Machine-learning estimates, not calculations

ML-estimated HSE06 gives a defect pair of a silver-on-hafnium substitution and a tantalum-on-hafnium substitution in HfO$_2$ [Pca2$_1$, #29] (remark: shallow levels aren't counted) a (-2/-3) level relative to the valence band maximum of 5.2 eV.
ML-predicted HSE06 predicts that a defect pair of an aluminum-on-zinc substitution and a gallium-on-selenium substitution in sphalerite ZnSe (remark: shallow levels aren't counted) has a (+2/+1) level relative to the valence band maximum of 0.11 eV.